Estimates for ideal, clean interfaces

{"compound": "CaAgP(10-10) [P-62m]/HfO2(111) [Fm-3m] interface", "method": "surrogate r2SCAN+rVV10", "interface separation energy [J/m^2]": 1.04}
{"compound": "NiSb2(010) [Pnnm]/SrTiO3(100) [Pm-3m] interface", "method": "surrogate r2SCAN+rVV10", "remark": "this method failed a lab check: work of separation", "interface separation energy [J/m^2]": 0.7}
{"compound": "LaB6(111) with a Mo(110) overlayer", "method": "surrogate r2SCAN+rVV10", "remark": "this method has passed no lab check, and failed one on pairs that react", "work of interfacial separation per unit area [J/m^2]": 3.34}
{"compound": "Cmcm ZrSi(010) on Fm-3m Ag(110)", "method": "surrogate r2SCAN+rVV10", "interface separation energy [J/m^2]": 1.97}
{"compound": "Ti2AlN(0001) [P63/mmc]/SrHg(110) [Pm-3m] interface", "method": "surrogate r2SCAN+rVV10", "interface separation energy [J/m^2]": 2.34}
{"compound": "TmIn3(110) [Pm-3m]/CuGaSe2(110) [I-42d] interface", "method": "surrogate r2SCAN+rVV10", "remark": "this method failed a lab check: work of separation", "interface separation energy [J/m^2]": 1.25}
{"compound": "Pd13Te3(100) [Fd-3m]/Co(100) [Fm-3m] interface", "method": "surrogate r2SCAN+rVV10", "interface separation energy [J/m^2]": 3.14}
{"compound": "Li2O(110) with a Pt3Sn(111) overlayer", "method": "surrogate r2SCAN+rVV10", "remark": "this method failed a lab check: a work of adhesion's change between two substrates", "work of interfacial separation per unit area [J/m^2]": 1.17}
{"compound": "Ag3Sn(021) [Pmmn]/Ta3B2(110) [P4/mbm] interface", "method": "surrogate r2SCAN+rVV10", "interface separation energy [J/m^2]": 3}
{"compound": "FePt(101) [P4/mmm]/BeO(10-10) [P63mc] interface", "method": "surrogate r2SCAN+rVV10", "remark": "this method failed a lab check: work of separation", "interface separation energy [J/m^2]": 0.73}
{"compound": "Ca3VN3(001) [Cmcm]/BeF2(10-11) [P3121] interface", "method": "surrogate r2SCAN+rVV10", "interface separation energy [J/m^2]": 1.34}
{"compound": "BeO(11-20) [P63mc]/SrCaSi(001) [Pnma] interface", "method": "surrogate r2SCAN+rVV10", "interface separation energy [J/m^2]": 0.57}
{"compound": "CuAu3(111) [Pm-3m]/RhF3(10-14) [R-3c] interface", "method": "surrogate r2SCAN+rVV10", "remark": "this method failed a lab check: work of separation", "interface separation energy [J/m^2]": 1.6}
{"compound": "Mg3P2(110) [Ia-3]/CsCl(110) [Pm-3m] interface", "method": "surrogate r2SCAN+rVV10", "interface separation energy [J/m^2]": 0.59}
{"compound": "Pmmn Ag3Sn(001) on Pm-3m TiRe(100)", "method": "surrogate r2SCAN+rVV10", "interface separation energy [J/m^2]": 3.56}
{"compound": "TaN-terminated tungsten carbide-type TaN(10−11) with an Al3Sc(111) overlayer", "method": "surrogate r2SCAN+rVV10", "remark": "this method has passed no lab check, and failed one on pairs that react", "work of interfacial separation per unit area [J/m^2]": 3.04}
{"compound": "IrGe(011) [Pnma]/ZrNi3(10-10) [P63/mmc] interface", "method": "surrogate r2SCAN+rVV10", "interface separation energy [J/m^2]": 3.53}
{"compound": "Mn2Au(001) [I4/mmm]/ZnO(11-20) [P63mc] interface", "method": "surrogate r2SCAN+rVV10", "remark": "this method failed a lab check: work of separation", "interface separation energy [J/m^2]": 2.19}
{"compound": "Mg3Nb6O11(10-10) [P-3m1]/ZnCl2(100) [Pna21] interface", "method": "surrogate r2SCAN+rVV10", "interface separation energy [J/m^2]": 1.44}
{"compound": "TiSb2(101) [I4/mcm]/MnPd(110) [P4/mmm] interface", "method": "surrogate r2SCAN+rVV10", "interface separation energy [J/m^2]": 2.46}
{"compound": "MgCu2(111) [Fd-3m]/MnF2(100) [P42/mnm] interface", "method": "surrogate r2SCAN+rVV10", "remark": "this method failed a lab check: work of separation", "interface separation energy [J/m^2]": 1.33}
{"compound": "LaH2(110) [Fm-3m]/NdPt2(110) [Fd-3m] interface", "method": "surrogate r2SCAN+rVV10", "interface separation energy [J/m^2]": 2.42}
{"compound": "Rh2P(110) [Fm-3m]/Ti3Al(0001) [P63/mmc] interface", "method": "surrogate r2SCAN+rVV10", "interface separation energy [J/m^2]": 4.33}
{"compound": "Ir3Ge7(100) [Im-3m]/PaAs(100) [Fm-3m] interface", "method": "surrogate r2SCAN+rVV10", "interface separation energy [J/m^2]": 2.13}